Estimates for ideal, clean interfaces

- P6₃/mmc Zn(0001) covered by Pm3̄m HoTl(100): ML-predicted r2SCAN+rVV10 work of separation W_sep 2.1 J m⁻²
- I4/mcm Hf₂Si(001) covered by P6/mmm LaZn₅(0001): ML-predicted r2SCAN+rVV10 work of separation W_sep 3.4 J m⁻²
- P-3m1 Sm2O2S(01-11) on R-3m RbErS2(10-11): ML-predicted r2SCAN+rVV10 work of separation W_sep 0.8 J m⁻²
- P4/mmm FePt(101) on P6/mmm FeSn(0001): ML-predicted r2SCAN+rVV10 work of separation W_sep 4.4 J m⁻²
- Cmmm Nb₅B₆(010) covered by P4₁32 Nb₃Al₂C(100): ML-predicted r2SCAN+rVV10 work of separation W_sep 5.2 J m⁻²
- Fm3̄m KCl(110) covered by P4/mbm Mo₃B₂(100): ML-predicted r2SCAN+rVV10 (remark: this method failed a lab check: work of separation) work of separation W_sep 0.9 J m⁻²
- I41/amd Sn(101) on Fm-3m Co2MnSi(110): ML-predicted r2SCAN+rVV10 work of separation W_sep 2.3 J m⁻²
- Fm3̄m NdSb(100) covered by Pm3̄m SrMg(100): ML-predicted r2SCAN+rVV10 work of separation W_sep 1 J m⁻²
- F4̄3m TiNiSn(110) covered by R3̄m PdCoO₂(011̄2): ML-predicted r2SCAN+rVV10 (remark: this method failed a lab check: work of separation) work of separation W_sep 3.4 J m⁻²
- P4̄m2 AlGaAs₂(112) [zincblende (110)] covered by Fm3̄m Ag(110): ML-predicted r2SCAN+rVV10 (remark: this method failed a lab check: work of separation) work of separation W_sep 1.1 J m⁻²
- Fm3̄m Na₂Se(111) covered by R3̄m BaSiF₆(112̄0): ML-predicted r2SCAN+rVV10 work of separation W_sep 0.3 J m⁻²
- Cmc2₁ Zn₂PN₃(100) covered by R3̄ MgPdF₆(011̄2): ML-predicted r2SCAN+rVV10 work of separation W_sep 1 J m⁻²
- I4/m Ti4O5(101) on P-3m1 CaMg2As2(10-11): ML-predicted r2SCAN+rVV10 (remark: this method failed a lab check: work of separation) work of separation W_sep 1.4 J m⁻²
- P3̄m1 TiSe₂(0001) covered by C2/m TaSb₂(101̄): ML-predicted r2SCAN+rVV10 work of separation W_sep 0.3 J m⁻²
- R-3m Bi(0001) on P-3m1 Ag2BaS2(0001): ML-predicted r2SCAN+rVV10 (remark: this method failed a lab check: work of separation) work of separation W_sep 0.6 J m⁻²
- I4/mcm Cr₅B₃(001) covered by Pm3̄m YZn(100): ML-predicted r2SCAN+rVV10 work of separation W_sep 3.9 J m⁻²
- Pnma GdScO₃(100) covered by Pa3̄ CoS₂(100): ML-predicted r2SCAN+rVV10 (remark: this method failed a lab check: work of separation) work of separation W_sep 1 J m⁻²
- I4/mmm WSi₂(101) covered by I4/m Nb₂₁S₈(100): ML-predicted r2SCAN+rVV10 work of separation W_sep 3.5 J m⁻²
- P6₃/mmc MgMoN₂(0001) covered by P6₃/mmc BN(0001): ML-predicted r2SCAN+rVV10 work of separation W_sep 0.6 J m⁻²
- Fd3̄m C(100) covered by I4̄2d CuBSe₂(110): ML-predicted r2SCAN+rVV10 work of separation W_sep 3.4 J m⁻²
- F4̄3m AlSb(100) covered by P2₁/c Co₂Al₉(001): ML-predicted r2SCAN+rVV10 (remark: this method failed a lab check: work of separation) work of separation W_sep 2.3 J m⁻²
- Pm-3m LaSn3(100) on I4/mcm BaTe2(112): ML-predicted r2SCAN+rVV10 (remark: this method failed a lab check: work of separation) work of separation W_sep 0.9 J m⁻²
- Fd3̄m MgAl₂O₄(100) covered by Fd3̄m Si(110): ML-predicted r2SCAN+rVV10 work of separation W_sep 2.4 J m⁻²
- P6₃/mmc Lu(101̄1) covered by Fm3̄m Co(110): ML-predicted r2SCAN+rVV10 work of separation W_sep 4 J m⁻²
- F4̄3m TaRuSb(110) covered by Fd3̄m C(100): ML-predicted r2SCAN+rVV10 work of separation W_sep 4.3 J m⁻²
- Li(110) bonded to N-terminated δ-MoN-type MoN(112̄0): ML-predicted r2SCAN+rVV10 (remark: this method has passed no lab check, and failed one on pairs that react) work of separation W_sep 2.3 J m⁻²
- P6₃/mmc Pt₂B(101̄0) covered by P3̄1m Ta₂N(0001): ML-predicted r2SCAN+rVV10 work of separation W_sep 5.6 J m⁻²
- Fm-3m ErAs(100) on Cmcm SrSn(111): ML-predicted r2SCAN+rVV10 work of separation W_sep 0.9 J m⁻²
- Pnnm FeAs₂(010) covered by P6₃mc GaN(112̄0): ML-predicted r2SCAN+rVV10 work of separation W_sep 1.4 J m⁻²
- Pm3̄m BaSnO₃(110) covered by C2/m NbAs₂(001): ML-predicted r2SCAN+rVV10 (remark: this method failed a lab check: work of separation) work of separation W_sep 2.8 J m⁻²
- Nb(110) bonded to rutile-type OsO₂(110): ML-predicted r2SCAN+rVV10 (remark: this method has passed no lab check, and failed one on pairs that react) work of separation W_sep 4.3 J m⁻²
- Fm3̄m Xe(110) covered by F4̄3m BeS(110): ML-predicted r2SCAN+rVV10 work of separation W_sep 0.1 J m⁻²